a ReRu gate on a-HfO2, interfacial oxygen 4.5 nm⁻² was studied in ML-DFT-r2SCAN (remark: a learned potential made the glass; this method failed a lab check), where its effective gate work function φm,eff equals 4.76 eV.

crystalline WHf on amorphous ZrO2 was studied in ML-DFT-r2SCAN (remark: a learned potential made the glass; this method failed a lab check), where its effective gate work function φm,eff equals 3.63 eV.

Within ML-DFT-r2SCAN, largely disordered LaPd on amorphous ZrO2 with 4.5 O/nm² between them (remark: a learned potential made the glass; this method failed a lab check) is found to have an effective gate work function φm,eff of 3.48 eV.

Within ML-DFT-r2SCAN, a VSc gate on a-SiO2 (remark: a learned potential made the glass; this method failed a lab check) is found to have an effective gate work function φm,eff of 3.28 eV.

Within ML-DFT-r2SCAN, a CaNb gate on a-SiO2 (remark: a learned potential made the glass; this method failed a lab check) is found to have an effective gate work function φm,eff of 2.98 eV.

a crystalline HfGaC2 gate on a-HfO2 was studied in ML-DFT-r2SCAN (remark: a learned potential made the glass; this method failed a lab check), where its effective gate work function φm,eff equals 3.75 eV.

Within ML-DFT-r2SCAN, a crystalline V3ZrC4 gate on a-SiO2 (remark: a learned potential made the glass; this method failed a lab check) is found to have an effective gate work function φm,eff of 4.20 eV.

crystalline NbTiN2 on amorphous ZrO2 was studied in ML-DFT-r2SCAN (remark: a learned potential made the glass; this method failed a lab check), where its effective gate work function φm,eff equals 3.67 eV.